Estimates for ideal, clean interfaces

When tetragonal Zr2Si (001) on rhombohedral Ba2PCl (10-14) is calculated with estimated r²SCAN+rVV10 (remark: this method failed a lab check: work of separation), the work of separation is 1.37 J/m².
When fcc Pd (110) on antifluorite K2Te (110) is calculated with estimated r²SCAN+rVV10 (remark: this method failed a lab check: work of separation), the work of separation is 1.25 J/m².
When tetragonal MnIr (110) on cubic NaCl (110) is calculated with estimated r²SCAN+rVV10 (remark: this method failed a lab check: work of separation), the work of separation is 0.74 J/m².
When B27-TiB (101) on tetragonal TeO2 (100) is calculated with estimated r²SCAN+rVV10 (remark: this method failed a lab check: work of separation), the work of separation is 6.11 J/m².
We ran estimated r²SCAN+rVV10 on cubic LaRu2 (110) on trigonal MgBe2N2 (10-11) (remark: this method failed a lab check: work of separation) and found that its work of separation is 1.66 J/m².
We ran estimated r²SCAN+rVV10 on antifluorite Ir2P (100) on TiO2 (110) (P42/mnm) (remark: this method failed a lab check: work of separation) and found that its work of separation is 1.36 J/m².
When tetragonal TaMoN (001) on cubic VN (100) is calculated with estimated r²SCAN+rVV10, the work of separation is 1.45 J/m².
We ran estimated r²SCAN+rVV10 on cubic Nb3Sn (111) on L12 ScRh3 (100) and found that its work of separation is 5.01 J/m².
We ran estimated r²SCAN+rVV10 on YPO4 (100) covered by Co (0001) (remark: this method failed a lab check: a work of adhesion's change between two substrates) and found that its work of separation is 0.82 J/m².
When monoclinic TaSb2 (001) on trigonal SiO2 (10-10) is calculated with estimated r²SCAN+rVV10 (remark: this method failed a lab check: work of separation), the work of separation is 3 J/m².
When rhombohedral KPrS2 (10-14) on cubic InAs (100) is calculated with estimated r²SCAN+rVV10, the work of separation is 0.62 J/m².
We ran estimated r²SCAN+rVV10 on rhombohedral CaCN2 (01-12) on tetragonal HfO2 (100) and found that its work of separation is 2 J/m².